Surrogate-model predictions

Task: estimate the ML-estimated HSE06 result for the hydrogen–magnesium complex (H_i–Mg_Al) in cubic AlAs.
Answer: binding energy (positive if they attract) (Mg_Al(-1) + H_i(-1) → Mg_Al–H_i(-2)) -0.34 eV

Q: What does ML-HSE06 give for the selenium–silver complex (Se_Si–Ag_Si) in c-Si?
A: The binding energy (positive if they attract) (between neutral defects) is 2.24 eV.

Q: What does ML-HSE06 give for Sb on Si's site next to a vacancy of Si in Si2N2O (space group Cmc21)?
A: The binding energy (positive if they attract) (Fermi level at the valence band's top) is 0.29 eV.

Task: estimate the ML-estimated HSE06 result for the manganese–calcium complex (Mn_i–Ca_In) in bixbyite In2O3 (space group Ia-3).
Answer: binding energy (positive if they attract) (Ca_In(-1) + Mn_i(+2) → Ca_In–Mn_i(+1)) 1.25 eV

Task: estimate the ML-HSE06 result for Mg on Y's site next to a vacancy of O in cubic Y2O3 (space group Ia-3).
Answer: binding energy (positive if they attract) (Mg_Y(-1) + v_O(+1) → Mg_Y–v_O(0)) 0.66 eV

Task: estimate the surrogate HSE06 result for As on C's site next to a vacancy of Si in 4H-SiC (space group P63mc).
Answer: binding energy (positive if they attract) (As_C(+1) + v_Si(-2) → As_C–v_Si(-1)) 3.68 eV

Q: What does estimated HSE06 give for the fluorine–carbon complex (F_i–C_O) in beta-Ga2O3?
A: The binding energy (positive if they attract) (C_O(0) + F_i(-1) → C_O–F_i(-1)) is 0.61 eV.

Q: What does ML-estimated HSE06 give for Ge on Si's site next to Sn on Si's site in beta-Si3N4 (space group P63/m)?
A: The binding energy (positive if they attract) (Ge_Si(0) + Sn_Si(0) → Ge_Si–Sn_Si(0)) is -0.09 eV.

Q: What does ML-estimated HSE06 give for the nitrogen–molybdenum complex (N_As–Mo_In) in CuAu-I ordered In0.5Ga0.5As (space group P-4m2) (alloy in an ordered configuration)?
A: The binding energy (positive if they attract) (Mo_In(+1) + N_As(0) → Mo_In–N_As(+1)) is 0.1 eV.

Task: estimate the ML-predicted HSE06 result for Ta on Hf's site next to Ti on Hf's site in monoclinic HfO2 (space group P21/c).
Answer: binding energy (positive if they attract) (Ta_Hf(+1) + Ti_Hf(+1) → Ta_Hf–Ti_Hf(+2)) -0.12 eV

Task: estimate the ML-HSE06 result for the sodium–vacancy complex (Na_i–V_Zr) in monoclinic ZrO2 (space group P2_1/c).
Answer: binding energy (positive if they attract) (Fermi level at the host's own trapped hole's level) 1.68 eV

Task: estimate the surrogate HSE06 result for the hydrogen–zirconium complex (H_i–Zr_In) in InGaZnO4 (space group P2/m) (alloy in an ordered configuration).
Answer: binding energy (positive if they attract) (between neutral defects) -0.15 eV

Q: What does ML-HSE06 give for the nitrogen–iron complex (N_O–Fe_Ge) in rutile GeO2?
A: The binding energy (positive if they attract) (Fermi level at the valence band's top) is 0.42 eV.

Task: estimate the ML-predicted HSE06 result for the selenium–magnesium complex (Se_S–Mg_Mo) in molybdenite (MoS2) (space group P6_3/mmc).
Answer: binding energy (positive if they attract) (Mg_Mo(-3) + Se_S(0) → Mg_Mo–Se_S(-3)) 0.01 eV

Q: What does ML-HSE06 give for the vacancy–phosphorus complex (V_Hf–P_Zr) in ordered Hf0.5Zr0.5O2 (space group Pc) (alloy in an ordered configuration)?
A: The binding energy (positive if they attract) (Fermi level at mid-gap) is 1.68 eV.

Task: estimate the ML-HSE06 result for the silicon–sulfur complex (Si_La–S_O) in A-type La2O3.
Answer: binding energy (positive if they attract) (S_O(+4) + Si_La(+1) → S_O–Si_La(+5)) 1.42 eV

Q: What does surrogate HSE06 give for the iron–chlorine complex (Fe_B–Cl_N) in hexagonal BN?
A: The binding energy (positive if they attract) (Cl_N(+1) + Fe_B(-1) → Cl_N–Fe_B(0)) is 2.73 eV.

Task: estimate the surrogate HSE06 result for interstitial Cl next to interstitial O in zinc-blende GaAs (space group F-43m).
Answer: binding energy (positive if they attract) (between neutral defects) 0.45 eV

Task: estimate the ML-predicted HSE06 result for the silicon–lithium complex (Si_O–Li_Sn) in alpha-SnO.
Answer: binding energy (positive if they attract) (Li_Sn(-1) + Si_O(+4) → Li_Sn–Si_O(+3)) 2.16 eV

Task: estimate the estimated HSE06 result for the sodium–carbon complex (Na_i–C_N) in wurtzite AlN.
Answer: binding energy (positive if they attract) (Fermi level at mid-gap) 0.91 eV

Q: What does ML-HSE06 give for the rhenium–carbon complex (Re_Ca–C_F) in α-CaF2?
A: The binding energy (positive if they attract) (C_F(-1) + Re_Ca(+1) → C_F–Re_Ca(0)) is 3.23 eV.

Q: What does estimated HSE06 give for the titanium–antimony complex (Ti_Cu–Sb_Cu) in cuprite (Cu2O)?
A: The binding energy (positive if they attract) (Sb_Cu(+1) + Ti_Cu(+1) → Sb_Cu–Ti_Cu(+2)) is -0.35 eV.

Q: What does ML-estimated HSE06 give for the silicon–beryllium complex (Si_Al–Be_Al) in alpha-Al2O3?
A: The binding energy (positive if they attract) (Fermi level at mid-gap) is 0.64 eV.

Q: What does estimated HSE06 give for Zn on Cd's site next to interstitial Cu in zinc-blende CdTe (space group F-43m)?
A: The binding energy (positive if they attract) (Zn_Cd(0) + Cu_i(+1) → Zn_Cd–Cu_i(+1)) is 0.12 eV.

Q: What does estimated HSE06 give for Mn on Ga's site next to Zr on Ga's site in wurtzite GaN (space group P63mc)?
A: The binding energy (positive if they attract) (Mn_Ga(-1) + Zr_Ga(+1) → Mn_Ga–Zr_Ga(0)) is 0.61 eV.

Task: estimate the ML-predicted HSE06 result for the sodium–rhenium complex (Na_i–Re_Ti) in anatase (TiO2).
Answer: binding energy (positive if they attract) (between neutral defects) 0 eV

Task: estimate the ML-estimated HSE06 result for the magnesium–hafnium complex (Mg_Zn–Hf_Zn) in wurtzite ZnO.
Answer: binding energy (positive if they attract) (Fermi level at the conduction band's bottom) 0.02 eV

Task: estimate the estimated HSE06 result for Ag on Ge's site next to Br on Ge's site in zinc-blende SiGe (space group F-43m) (an ordered alloy).
Answer: binding energy (positive if they attract) (Ag_Ge(-2) + Br_Ge(0) → Ag_Ge–Br_Ge(-2)) 1.02 eV

Q: What does ML-HSE06 give for the vacancy–phosphorus complex (V_Sr–P_O) in antiferrodistortive SrTiO3?
A: The binding energy (positive if they attract) (between neutral defects) is 3.95 eV.

Q: What does ML-estimated HSE06 give for the potassium–copper complex (K_i–Cu_i) in low quartz (SiO2)?
A: The binding energy (positive if they attract) (between neutral defects) is 4.17 eV.

Task: estimate the ML-estimated HSE06 result for the tungsten–arsenic complex (W_Si–As_O) in HfSiO4 (space group I4_1/amd).
Answer: binding energy (positive if they attract) (Fermi level at the valence band's top) -2.24 eV

Q: What does ML-estimated HSE06 give for the magnesium–aluminum complex (Mg_Ga–Al_Ga) in zincblende GaP?
A: The binding energy (positive if they attract) (Fermi level at the conduction band's bottom) is 0.01 eV.